Approximate values: calculated results with some random noise added.

The short answer is that the approximate DFT-r2SCAN segregation energy relative to bulk silicon for the Si$_{0.5}$Ge$_{0.5}$/Si(001) heterostructure with an interfacial Ge or Si atom replaced by B (0.84×10¹⁴ per cm²) (remark: the alloy is an ordered stand-in) is -0.08 eV.
For an interstitial hydrogen impurity at the film-substrate interface of Si$_{0.5}$Ge$_{0.5}$ on Ge(001) (1.55×10¹⁴ per cm²) (remark: the alloy is an ordered stand-in), the impurity segregation energy (interface minus bulk Si$_{0.5}$Ge$_{0.5}$) at the approximate DFT-HSE06 level of theory is 0.1 eV.
The approximate DFT-r2SCAN prediction for the impurity segregation energy (interface minus bulk In$_{0.5}$Ga$_{0.5}$As) of Bi_As or Bi_P at the In$_{0.5}$Ga$_{0.5}$As/InP(001) interface (0.72×10¹⁴ per cm²) is about -0.01 eV.
The short answer is that the approximate DFT-r2SCAN segregation energy relative to bulk germanium for Ge on (001)-oriented Si$_{0.25}$Ge$_{0.75}$ with Bi occupying Ge or Si lattice sites at the interface (1.59×10¹⁴ per cm²) (remark: the alloy is an ordered stand-in) is 0.04 eV.
Approximate DFT-HSE06 predicts the segregation energy relative to bulk silicon for Bi in place of Ge or Si at the interface of Ge on Si(111) (1.95×10¹⁴ per cm²) to be about 0.02 eV.
When O_As or O_P at the In$_{0.5}$Ga$_{0.5}$As/InP(001) interface (1.43×10¹⁴ per cm²) is treated with approximate DFT-r2SCAN, the impurity segregation energy (interface minus bulk In$_{0.5}$Ga$_{0.5}$As) is -0.3 eV.
[approximate DFT-r2SCAN] The impurity segregation energy (interface minus bulk In$_{0.5}$Al$_{0.5}$As) for interfacial As-site C in the In$_{0.5}$Al$_{0.5}$As/In$_{0.5}$Ga$_{0.5}$As(001) heterostructure (0.72×10¹⁴ per cm²) is -0.1 eV.
[approximate DFT-r2SCAN] The impurity segregation energy (interface minus bulk GaAs) for interfacial As-site Bi in the In$_{0.25}$Ga$_{0.75}$As/GaAs(001) heterostructure (0.78×10¹⁴ per cm²) is about 0.0 eV.
Within approximate DFT-r2SCAN, the segregation energy relative to bulk germanium for Mg incorporated on Ge or Si sites at the boundary between the Ge layer and the underlying Si(111) (1.95×10¹⁴ per cm²) comes to about 0.10 eV.
For reference, the approximate DFT-r2SCAN impurity segregation energy (interface minus bulk GaAs) for C in place of As at the interface of AlAs on GaAs(001) (0.78×10¹⁴ per cm²) is -0.6 eV.
Within approximate DFT-r2SCAN, the segregation energy relative to bulk germanium for Be incorporated on Ge or Si sites at the boundary between the Ge layer and the underlying Si(001) (0.84×10¹⁴ per cm²) comes to 0.1 eV.
Estimated impurity segregation energy (interface minus bulk Al$_{0.25}$Ga$_{0.75}$N) for Be_Al or Be_Ga at the Al$_{0.25}$Ga$_{0.75}$N/GaN(0001) interface (0.95×10¹⁴ per cm²) (approximate DFT-r2SCAN): -0.14 eV.
